{"formula": "bilayer WNbS4", "xc": "ML-r2SCAN+rVV10", "remark": "this method failed a lab check", "reversible work of separation per unit interface area [J/m2]": 0.379}
{"formula": "VSe2I2 homobilayer", "xc": "ML-r2SCAN+rVV10", "remark": "this method failed a lab check", "reversible work of separation per unit interface area [J/m2]": 0.230}
{"formula": "ScOBr homobilayer", "xc": "ML-r2SCAN+rVV10", "remark": "this method failed a lab check", "reversible work of separation per unit interface area [J/m2]": 0.213}
{"formula": "GeS2 homobilayer", "xc": "ML-r2SCAN+rVV10", "remark": "this method failed a lab check", "reversible work of separation per unit interface area [J/m2]": 0.243}
{"formula": "MoO2I2 homobilayer", "xc": "ML-r2SCAN+rVV10", "remark": "this method failed a lab check", "reversible work of separation per unit interface area [J/m2]": 0.256}
{"formula": "MnAs2S4 homobilayer", "xc": "ML-r2SCAN+rVV10", "remark": "this method failed a lab check", "reversible work of separation per unit interface area [J/m2]": 0.299}
{"formula": "PdSeO3 homobilayer", "xc": "ML-r2SCAN+rVV10", "remark": "this method failed a lab check", "reversible work of separation per unit interface area [J/m2]": 0.408}
{"formula": "bilayer NiO", "xc": "ML-r2SCAN+rVV10", "remark": "this method failed a lab check", "reversible work of separation per unit interface area [J/m2]": 0.503}
{"formula": "TaPdTe5 homobilayer", "xc": "ML-r2SCAN+rVV10", "remark": "this method failed a lab check", "reversible work of separation per unit interface area [J/m2]": 0.351}
{"formula": "RaSnF4 homobilayer", "xc": "ML-r2SCAN+rVV10", "remark": "this method failed a lab check", "reversible work of separation per unit interface area [J/m2]": 0.327}
{"formula": "SnO2 homobilayer", "xc": "ML-r2SCAN+rVV10", "remark": "this method failed a lab check", "reversible work of separation per unit interface area [J/m2]": 0.380}
{"formula": "bilayer Ni2Te3", "xc": "ML-r2SCAN+rVV10", "remark": "this method failed a lab check", "reversible work of separation per unit interface area [J/m2]": 0.569}
{"formula": "bilayer LaHBr2", "xc": "ML-r2SCAN+rVV10", "remark": "this method failed a lab check", "reversible work of separation per unit interface area [J/m2]": 0.212}
{"formula": "Ca3Cu2O4Br2 homobilayer", "xc": "ML-r2SCAN+rVV10", "remark": "this method failed a lab check", "reversible work of separation per unit interface area [J/m2]": 0.301}
{"formula": "FeBi2Se4 homobilayer", "xc": "ML-r2SCAN+rVV10", "remark": "this method failed a lab check", "reversible work of separation per unit interface area [J/m2]": 0.303}
{"formula": "PdOS homobilayer", "xc": "ML-r2SCAN+rVV10", "remark": "this method failed a lab check", "reversible work of separation per unit interface area [J/m2]": 0.397}
{"formula": "Ag2Se3O10 homobilayer", "xc": "ML-r2SCAN+rVV10", "remark": "this method failed a lab check", "reversible work of separation per unit interface area [J/m2]": 0.413}
{"formula": "Ta2AgTe4 homobilayer", "xc": "ML-r2SCAN+rVV10", "remark": "this method failed a lab check", "reversible work of separation per unit interface area [J/m2]": 0.422}
{"formula": "Zr6AgTe6 homobilayer", "xc": "ML-r2SCAN+rVV10", "remark": "this method failed a lab check", "reversible work of separation per unit interface area [J/m2]": 0.434}
{"formula": "bilayer AuI", "xc": "ML-r2SCAN+rVV10", "remark": "this method failed a lab check", "reversible work of separation per unit interface area [J/m2]": 0.262}
{"formula": "ReTeS homobilayer", "xc": "ML-r2SCAN+rVV10", "remark": "this method failed a lab check", "reversible work of separation per unit interface area [J/m2]": 0.334}
{"formula": "NiS2 homobilayer", "xc": "ML-r2SCAN+rVV10", "remark": "this method failed a lab check", "reversible work of separation per unit interface area [J/m2]": 0.448}
{"formula": "CrPS4 homobilayer", "xc": "ML-r2SCAN+rVV10", "remark": "this method failed a lab check", "reversible work of separation per unit interface area [J/m2]": 0.254}
{"formula": "Pd2TlSe3 homobilayer", "xc": "ML-r2SCAN+rVV10", "remark": "this method failed a lab check", "reversible work of separation per unit interface area [J/m2]": 0.526}
{"formula": "InCu2Se4 homobilayer", "xc": "ML-r2SCAN+rVV10", "remark": "this method failed a lab check", "reversible work of separation per unit interface area [J/m2]": 0.389}
{"formula": "NiC4H2O4(H2O)2 homobilayer", "xc": "ML-r2SCAN+rVV10", "remark": "this method failed a lab check", "reversible work of separation per unit interface area [J/m2]": 0.572}
{"formula": "TaF4 homobilayer", "xc": "ML-r2SCAN+rVV10", "remark": "this method failed a lab check", "reversible work of separation per unit interface area [J/m2]": 0.444}
{"formula": "Ti2PtSe6 homobilayer", "xc": "ML-r2SCAN+rVV10", "remark": "this method failed a lab check", "reversible work of separation per unit interface area [J/m2]": 0.332}
{"formula": "TaRhTe4 homobilayer", "xc": "ML-r2SCAN+rVV10", "remark": "this method failed a lab check", "reversible work of separation per unit interface area [J/m2]": 0.356}
{"formula": "TiSeO homobilayer", "xc": "ML-r2SCAN+rVV10", "remark": "this method failed a lab check", "reversible work of separation per unit interface area [J/m2]": 0.316}
{"formula": "SrB2Se6 homobilayer", "xc": "ML-r2SCAN+rVV10", "remark": "this method failed a lab check", "reversible work of separation per unit interface area [J/m2]": 0.353}
{"formula": "bilayer Ni2CuO2Br2", "xc": "ML-r2SCAN+rVV10", "remark": "this method failed a lab check", "reversible work of separation per unit interface area [J/m2]": 0.276}